Ca3Sb4Zn3 (space group I-43d) was studied in ML-optB86b-vdW, where its formation energy equals -0.64 eV per atom.